Estimates for ideal, clean interfaces

compound  functional  remark  work of separation [J/m²]
P63/mmc NiSb(10-10) on I-42d CuAlS2(103)  estimated r²SCAN+rVV10  this method failed a lab check: work of separation  0.7
CoPt(101)/tetragonal YSi₂(101) interface  estimated r²SCAN+rVV10  -  3.42
Sb(0001) on TiC(001) (rock salt structure)  estimated r²SCAN+rVV10  this method has passed no lab check, and failed one on pairs that react  0.7
Gd₂BiO₂(103)/Ca₄As₂O(001) interface  estimated r²SCAN+rVV10  this method failed a lab check: work of separation  0.78
KMgF₃(100)/PrScO₃(001) interface  estimated r²SCAN+rVV10  -  1.15
P4/mbm Hf3Si2(110) on R-3m YOF(0001)  estimated r²SCAN+rVV10  this method failed a lab check: work of separation  1.28
TeO₂(101)/ScAlO₃(110) interface  estimated r²SCAN+rVV10  -  1.6
Fe₃Al(110)/perovskite CaSnO₃(001) interface  estimated r²SCAN+rVV10  this method failed a lab check: work of separation  2.94
Cu₂SnTe₃(010)/SmRh(111) interface  estimated r²SCAN+rVV10  -  2.11
Ir(100)/CoCr₂O₄(110) interface  estimated r²SCAN+rVV10  this method failed a lab check: work of separation  2.1
AlInP₂(100) [zincblende (110)]/TiS₃(10-1) interface  estimated r²SCAN+rVV10  -  0.33
Pm-3m LuMg(110) on Im-3m Cs(110)  estimated r²SCAN+rVV10  -  0.52
Cd(0001) deposited on calcite-type MgCO₃(10−14)  estimated r²SCAN+rVV10  this method failed a lab check: a work of adhesion's change between two substrates  0.36
CdGeAs₂(101)/ZnTe(110) interface  estimated r²SCAN+rVV10  -  0.49
SrO(100)/Bi₂O₂Te(101) interface  estimated r²SCAN+rVV10  -  0.79
Pm-3m HfRu(100) on Fm-3m ZrB12(100)  estimated r²SCAN+rVV10  -  4.82
Pt(110)/wurtzite CuI(0001)B interface  estimated r²SCAN+rVV10  this method failed a lab check: work of separation  1.44
RuAl(110) on LiF(001) (rock salt structure)  estimated r²SCAN+rVV10  this method failed a lab check: a work of adhesion's change between two substrates  0.35
V(110) deposited on MnP-type NiSi(210)  estimated r²SCAN+rVV10  this method has passed no lab check, and failed one on pairs that react  4.43
YAg(100)/HfTe₃(001) interface  estimated r²SCAN+rVV10  -  2.42
Mo₂B(001)/WC(10-10) interface  estimated r²SCAN+rVV10  -  6.21
LiGa(100)/TiO₂(101) [P4₂/mnm] interface  estimated r²SCAN+rVV10  this method failed a lab check: work of separation  1.47
Sn(100) on GeO2(110) (rutile structure)  estimated r²SCAN+rVV10  this method failed a lab check: a work of adhesion's change between two substrates  0.74
InF₃(01-12)/CuGaS₂(101) interface  estimated r²SCAN+rVV10  -  0.88
I4/mmm WSi2(001) on P63/mmc Sc2O2S(0001)  estimated r²SCAN+rVV10  this method failed a lab check: work of separation  1.49
Pt(100)/CsH(100) interface  estimated r²SCAN+rVV10  this method failed a lab check: work of separation  1.96
Gd₂BiO₂(101)/YbHg(111) interface  estimated r²SCAN+rVV10  -  1.34
Mo(100)/Rh(110) interface  estimated r²SCAN+rVV10  -  5.27
YSb(100)/ThP(100) interface  estimated r²SCAN+rVV10  -  0.76
BaAg₅(0001)/AlF₃(10-11) interface  estimated r²SCAN+rVV10  this method failed a lab check: work of separation  0.67
Hf₃Te₂(001)/NaHF₂(01-12) interface  estimated r²SCAN+rVV10  this method failed a lab check: work of separation  0.18
Cr₃C(010)/Na₃As(0001) interface  estimated r²SCAN+rVV10  this method failed a lab check: work of separation  1.63